Estimates for ideal, clean interfaces

- cubic KI(110)/cubic Bi$_{12}$SiO$_{20}$(110): estimated r2SCAN+rVV10 work per unit area to separate the interface into two free surfaces 0.6 J/m^2
- orthorhombic Ir$_3$Si$_4$(100)/cubic LuRh$_2$(100): estimated r2SCAN+rVV10 work per unit area to separate the interface into two free surfaces 4.05 J/m^2
- Pm-3m ScPt3(100) on Fm-3m ThP(100): estimated r2SCAN+rVV10 work per unit area to separate the interface into two free surfaces 3.37 J/m^2
- F-43m ZnS(110) on Fm-3m K2PdCl6(110): estimated r2SCAN+rVV10 work per unit area to separate the interface into two free surfaces 0.21 J/m^2
- cubic CoSi(110)/hexagonal Ho(0001): estimated r2SCAN+rVV10 work per unit area to separate the interface into two free surfaces 3.61 J/m^2
- Zr(0001)/C54-type TiSi$_2$(111) interface: estimated r2SCAN+rVV10 (remark: this method has passed no lab check, and failed one on pairs that react) reversible work per unit area to separate the interface into two free surfaces 3.71 J/m^2
- cubic HfRu(111)/cubic HfMo$_2$(100): estimated r2SCAN+rVV10 work per unit area to separate the interface into two free surfaces 5.13 J/m^2
- orthorhombic Ti$_3$B$_4$(001)/orthorhombic Pd$_3$S(111): estimated r2SCAN+rVV10 work per unit area to separate the interface into two free surfaces 4.64 J/m^2
- P63/mmc Tc(10-10) on C2/c Ba2ZnO3(001): estimated r2SCAN+rVV10 (remark: this method failed a lab check: work of separation) work per unit area to separate the interface into two free surfaces 1.41 J/m^2
- hexagonal LaGa$_2$(10-12)/tetragonal Ta$_2$B(211): estimated r2SCAN+rVV10 work per unit area to separate the interface into two free surfaces 2.9 J/m^2
- Pt(001) on VN(110) (rock salt structure): estimated r2SCAN+rVV10 (remark: this method has passed no lab check, and failed one on pairs that react) reversible work per unit area to separate the interface into two free surfaces 3.53 J/m^2
- Ag(001)/Li$_2$SiO$_3$(100) interface: estimated r2SCAN+rVV10 (remark: this method failed a lab check: a work of adhesion's change between two substrates) reversible work per unit area to separate the interface into two free surfaces 0.43 J/m^2